Machine-learning estimates, not calculations

hexagonal RhTe(10-11)/orthorhombic SrSn(010)
functional: ML-estimated r2SCAN+rVV10
interface separation energy: 1.42 J m-2

cubic CoGa(110)/orthorhombic Co2Si(001)
functional: ML-estimated r2SCAN+rVV10
interface separation energy: 3.27 J m-2

Cmcm Pd3S(001) on Pm-3m TbHg(100)
functional: ML-estimated r2SCAN+rVV10
interface separation energy: 4.01 J m-2

cubic LiZnN(110)/trigonal SiO2(10-11)
functional: ML-estimated r2SCAN+rVV10
interface separation energy: 2.03 J m-2

cubic FeCo(110)/rhombohedral NaLuS2(10-14)
functional: ML-estimated r2SCAN+rVV10
remark: this method failed a lab check: work of separation
interface separation energy: 1.48 J m-2

cubic CdF2(110)/monoclinic Al2O3(100)
functional: ML-estimated r2SCAN+rVV10
interface separation energy: 1.23 J m-2

P-6m2 MoC(10-11) on P63mc CdSe(0001)B
functional: ML-estimated r2SCAN+rVV10
remark: this method failed a lab check: work of separation
interface separation energy: 1.99 J m-2

Pnnm Pd2B(110) on I4/mmm La2BiO2(101)
functional: ML-estimated r2SCAN+rVV10
interface separation energy: 1.66 J m-2

cubic LuRh2(111)/orthorhombic MoP2(010)
functional: ML-estimated r2SCAN+rVV10
interface separation energy: 3.47 J m-2

hexagonal FeSn(10-10)/trigonal Mg3Sb2(0001)
functional: ML-estimated r2SCAN+rVV10
remark: this method failed a lab check: work of separation
interface separation energy: 1.01 J m-2

P63/mmc AuSn(10-11) on P-3m1 HfSe2(0001)
functional: ML-estimated r2SCAN+rVV10
remark: this method failed a lab check: work of separation
interface separation energy: 0.52 J m-2

cubic ZnAl2O4(100)/orthorhombic Sr2Nb2O7(010)
functional: ML-estimated r2SCAN+rVV10
interface separation energy: 1.01 J m-2

cubic TbHg(100)/tetragonal SrZnF4(001)
functional: ML-estimated r2SCAN+rVV10
remark: this method failed a lab check: work of separation
interface separation energy: 1.97 J m-2

P-421m BaSe3(100) on P63mc CdS(0001)B
functional: ML-estimated r2SCAN+rVV10
interface separation energy: 0.64 J m-2

cubic Pd(100)/orthorhombic Ga(111)
functional: ML-estimated r2SCAN+rVV10
interface separation energy: 4.18 J m-2

tetragonal PdHg(110)/orthorhombic Sb2S3(100)
functional: ML-estimated r2SCAN+rVV10
remark: this method failed a lab check: work of separation
interface separation energy: 0.67 J m-2

trigonal Ta2C(10-10)/hexagonal C(0001)
functional: ML-estimated r2SCAN+rVV10
interface separation energy: 1.87 J m-2

tetragonal TaO2(101)/cubic MgO(100)
functional: ML-estimated r2SCAN+rVV10
remark: this method failed a lab check: work of separation
interface separation energy: 1.13 J m-2

cubic Mo3Si(110)/hexagonal WC(10-10)
functional: ML-estimated r2SCAN+rVV10
interface separation energy: 4.81 J m-2

hexagonal TaGe2(10-10)/rhombohedral KLuS2(10-14)
functional: ML-estimated r2SCAN+rVV10
remark: this method failed a lab check: work of separation
interface separation energy: 0.95 J m-2

cubic TbZn(110)/orthorhombic Ni2Si(100)
functional: ML-estimated r2SCAN+rVV10
interface separation energy: 3.46 J m-2

F-43m GaSb(110) on I-42d MgSiAs2(100)
functional: ML-estimated r2SCAN+rVV10
interface separation energy: 0.87 J m-2

orthorhombic HfGe2(021)/cubic AlAs(110)
functional: ML-estimated r2SCAN+rVV10
remark: this method failed a lab check: work of separation
interface separation energy: 0.91 J m-2

P63/mmc Nb4AlC3(0001) on I4/mcm Hf2Si(211)
functional: ML-estimated r2SCAN+rVV10
interface separation energy: 4.21 J m-2

tetragonal Cu2ZnSnS4(001)/tetragonal BaO2(001)
functional: ML-estimated r2SCAN+rVV10
interface separation energy: 0.76 J m-2

cubic SrN2O6(110)/cubic CdTe(110)
functional: ML-estimated r2SCAN+rVV10
interface separation energy: 0.29 J m-2

cubic Mo3Si(111)/rhombohedral BaSiF6(11-20)
functional: ML-estimated r2SCAN+rVV10
remark: this method failed a lab check: work of separation
interface separation energy: 0.55 J m-2

hexagonal NbSe2(0001)/cubic Pb(111)
functional: ML-estimated r2SCAN+rVV10
interface separation energy: 0.9 J m-2

R-3m TlSbTe2(11-20) on Pnnm OsP2(001)
functional: ML-estimated r2SCAN+rVV10
interface separation energy: 1.12 J m-2

Pm-3m PdCu3(100) on Pnma ZrGe(010)
functional: ML-estimated r2SCAN+rVV10
interface separation energy: 3.14 J m-2

cubic TiRu(100)/W(111) (Im-3m)
functional: ML-estimated r2SCAN+rVV10
interface separation energy: 5.15 J m-2

Ce(001) on W-ended W2B(001) (CuAl2 structure)
functional: ML-estimated r2SCAN+rVV10
remark: this method has passed no lab check, and failed one on pairs that react
work of interfacial separation per unit area: 3.93 J m-2